Estimated by a model fitted to DFT

formula; functional; remark; ideal work of separation [J/m2]
YGe(111)/Pt3Ge(101); surrogate r2SCAN+rVV10; -; 2.95
Pb(111)/NiSi2(110); surrogate r2SCAN+rVV10; -; 1.3
hexagonal Co(10-11)/Mg3Nb6O11(0001); surrogate r2SCAN+rVV10; this method failed a lab check: work of separation; 1.36
Im-3m W(110) on Pnma CoB(001); surrogate r2SCAN+rVV10; -; 5.66